# Properties predicted by machine learning for real and hypothetical materials

| Formula | Space group | Case | Theory | Surface energy σ [J/m2] |
|---|---|---|---|---|
| (100) Ag$_5$Au$_4$Al surface | Cmmm | - | ML-PBEsol | 1.09 |
| (11-1) Cs$_2$GeO$_3$ surface | P2$_1$/c | - | ML-r2SCAN | 0.27 |
| Mn3Ir4Ga | Pmmm | (122) surface | ML-r2SCAN | 2.20 |
| (21-30) B$_{16}$Sb$_8$P$_7$N surface | P6$_3$/m | - | ML-r²SCAN+rVV10 | 1.43 |
| (102) anticotunnite Mg$_2$Si surface | - | - | ML-r2SCAN | 0.79 |
| Fe4CoZn4 | P-31c | (0001) surface | ML-r2SCAN | 1.42 |
| (111) Ni$_2$TaGe surface | Fm-3m | - | ML-r²SCAN+rVV10 | 1.62 |
| (0001) TaAs$_2$ surface | R3m | - | ML-r²SCAN+rVV10 | 1.33 |
| (101) SrTb$_2$S$_4$ surface | Pnma | - | ML-r2SCAN | 0.77 |
| La$_2$O(O$_2$) | P4/nmm | (111) surface | ML-r2SCAN | 0.71 |
| Lu2Hf2Ti2In3P3 | Cmc21 | (021) surface | ML-r2SCAN | 1.39 |
| (11-20) Ce$_3$AgSiS$_7$ surface | P6$_3$ | - | ML-r2SCAN | 0.74 |
| (112) Ca$_2$Sc$_5$FePtO$_{13}$ surface | P1 | - | ML-r2SCAN | 1.34 |
| (111) CrZn surface | Pmm2 | - | ML-r2SCAN | 1.66 |
| (113) TlSbTe$_2$ surface | P4/mmm | - | ML-r²SCAN+rVV10 | 0.31 |
| (10-10) BaAl$_2$C$_2$ surface | P6$_3$/mmc | - | ML-r2SCAN | 0.78 |
| (10-10) PrPdSn surface | P-62m | - | ML-r2SCAN | 1.16 |
| (201) Al$_{12}$Ga$_3$FeO$_{24}$ surface | Pna2$_1$ | - | ML-r²SCAN+U | 1.73 |
| (0001) K$_2$Cu$_3$Se$_3$ surface | P6$_3$/mcm | - | ML-r2SCAN | 0.29 |
| (110) Y$_2$IrCuC surface | P4/mmm | - | ML-r2SCAN | 1.46 |
| Au5Zn5Al | R3m | (0001) surface | ML-r2SCAN | 0.81 |
| (11-23) Hf$_2$Fe$_{17}$ surface | R-3m | - | ML-r2SCAN | 2.48 |
| (100) KCoRhSe$_3$ surface | P2$_1$/m | - | ML-r²SCAN+rVV10 | 0.40 |
| Fe2GeSi | P21 | (100) surface | ML-r2SCAN | 1.45 |
| (1-20) Hg$_7$AuIn$_{32}$Se$_{24}$ surface | P1 | - | ML-r²SCAN+rVV10 | 0.43 |
| Gd3Sb4Si4 | Immm | (011) surface | ML-r²SCAN+rVV10 | 0.74 |
| (11-2) Mg$_{10}$In$_5$Sb$_5$P$_8$N$_{12}$ surface | P2$_1$/c | - | ML-r2SCAN | 0.99 |
| (11-23) NaSnI$_3$ surface | R-3 | - | ML-r2SCAN | 0.09 |
| Li6BaSe5 | C2/m | (11-1) surface | ML-PBEsol | 0.31 |
| (21-31) NaPd$_2$Te$_3$ surface | R3m | - | ML-r2SCAN | 0.34 |
| (310) La$_9$In$_4$C surface | I4/m | - | ML-r2SCAN | 0.82 |
| (131) AlWTc surface | Cmcm | - | ML-r2SCAN | 2.77 |